Machine-learning estimates, not calculations

surrogate HSE06 run on polar orthorhombic HfO2, interstitial Cu next to interstitial Cu finished: complex binding energy for total charge -4 = 0.53 eV